monoclinic Ba<sub>3</sub>InAl<sub>2</sub>O<sub>8</sub> (space group C2/m) | ML-r²SCAN | rigidity modulus 44.4 GPa
monoclinic Pb<sub>2</sub>BiAuO<sub>6</sub> (space group C2/m) | ML-r²SCAN (remark: without LO-TO splitting) | highest optical phonon frequency at Γ 640 cm^-1
InP/In0.25Ga0.75As on GaAs(001) | ML-HSE06 + spin-orbit coupling (remark: this method failed a lab check) | barrier height for holes going from the first layer to the second layer -0.39 eV
germanium(110) with a lanthanum monoselenide overlayer | ML-r²SCAN with HSE06 band edges (remark: this method failed a lab check) | Φ<sub>Bn</sub> 0.75 eV
a-Hf-Si-Al-Lu-O (cation ratio Hf:Si:Al:Lu = 46:20:18:16) | ML-r²SCAN+rVV10 (remark: a learned potential made the glass) | per-atom formation energy -3.49 eV per atom
amorphous bismuth-germanium-arsenic-tellurium-sulfur (6 at.% Bi, 15 at.% Ge, 33 at.% As, 12 at.% Te and 34 at.% S) | ML-r²SCAN+D3 (remark: a learned potential made the glass) | ΔE<sub>form</sub> -0.06 eV per atom
silver(111) on top of niobium nitride (001) | ML-r²SCAN+rVV10 (remark: this method failed a lab check) | interface separation energy 1.58 J m-2
MgCu2-type ScNi<sub>2</sub>(110)/hexagonal beryllium oxide (10-10) Schottky contact | ML-r²SCAN+rVV10 with HSE06 band edges (remark: this method failed a lab check) | Φ<sub>Bn</sub> 4.65 eV
triclinic Rb<sub>8</sub>Gd<sub>4</sub>AlCo<sub>3</sub>O<sub>16</sub> (space group P-1) | ML-r²SCAN | predicted band gap 1.18 eV
a-Hf-Zr-La-O (cation ratio Hf:Zr:La = 47:43:10) | ML-r²SCAN+rVV10 (remark: a learned potential made the glass) | gravimetric density 7.42 g/cm³
amorphous Si47Mg34Mo19 oxide | ML-HSE (remark: a learned potential made the glass) | predicted band gap including tail states 4.27 eV
tetragonal InSn<sub>2</sub>I<sub>5</sub> (space group I4/mcm), (102) slab | ML-r²SCAN+rVV10 | surface energy per unit area 0.21 J m-2
triclinic MgBiGaO<sub>4</sub> (space group P1) | ML-r²SCAN | valence-band hole effective mass 2.18 m₀
NaCl-type thorium monophosphide (100)/orthorhombic calcium stannate (010) Schottky contact | ML-r²SCAN+rVV10 with HSE06 band edges (remark: this method failed a lab check) | Φ<sub>Bn</sub> 0.13 eV
Ca<sub>0.5</sub>Pb<sub>0.5</sub>TiO<sub>3</sub>/BaZr<sub>0.25</sub>Ti<sub>0.75</sub>O<sub>3</sub> heterostructure grown on SrHfO<sub>3</sub>(001) | an ML model of a dielectric-dependent hybrid + spin-orbit coupling (remark: this method failed a lab check) | barrier height for electrons going from the first layer to the second layer -0.03 eV
amorphous SiO<sub>2</sub>/HfO<sub>2</sub> stack with an oxide layer whose cations are 50% niobium and 50% tellurium | ML-r²SCAN (remark: a learned potential made the glass; this method failed a lab check; the HfO2 is largely crystalline) | V<sub>t</sub> shift -0.635 V
orthorhombic Co<sub>2</sub>Si<sub>2</sub>Te<sub>3</sub>Se<sub>4</sub> (space group Pnma), (301) slab | ML-GGA-PBEsol | electron work function 5.04 eV
monoclinic GdZrF<sub>7</sub> (space group P2<sub>1</sub>), (102) slab | ML-r²SCAN | E<sub>vac</sub> − E<sub>VBM</sub> 9.62 eV
antimony(0001) on top of calcium molybdate (112) | ML-r²SCAN+rVV10 with HSE06 band edges | Φ<sub>Bn</sub> 0.79 eV
monolayer WSi2N4 on TiC(100) | ML-r²SCAN+rVV10 with HSE06 band edges (remark: this method failed a lab check) | Φ<sub>Bn</sub> 1.39 eV
tetragonal NaPaN<sub>2</sub> (space group I4<sub>1</sub>/amd), O-on-N substitution (O<sub>N</sub>) | ML-r²SCAN+rVV10 with HSE06 band edges (remark: further charges may be stable) | ε(1+/0) − E<sub>v</sub> 2.53 eV
cadmium selenide (0001) with a Lu<sub>5</sub>Si<sub>3</sub> overlayer | ML-r²SCAN | interfacial energy γ -1.42 J m-2
tetragonal SrLaCu<sub>2</sub>S<sub>2</sub>N<sub>2</sub> (space group P4mm), (104) slab | ML-RPBE | E<sub>ad</sub> of N using RPBE 1.22 eV
SrZrTeO6 (space group P-31c) | ML-r²SCAN0 | formation energy -2.56 eV per atom